Surrogate-model predictions

Q: What does surrogate r2SCAN+rVV10 give for Cmcm CrB(010) on Pnma Sn2S3(001) (remark: this method failed a lab check: work of separation)?
A: The ideal work of separation is 2.4 J/m^2.

Q: What does surrogate r2SCAN+rVV10 give for a Ti3Se4(10-10) [P6_3/m]/Y2BiO2(101) [I4/mmm] stack?
A: The ideal work of separation is 1.3 J/m^2.

Task: estimate the surrogate r2SCAN+rVV10 result for a ScSe(100) [Fm-3m]/ZnGa2Se4(100) [I-4] stack (remark: this method failed a lab check: work of separation).
Answer: ideal work of separation 0.8 J/m^2

Task: estimate the surrogate r2SCAN+rVV10 result for a HfSi2(021) [Cmcm]/Au(100) [Fm-3m] stack.
Answer: ideal work of separation 2.6 J/m^2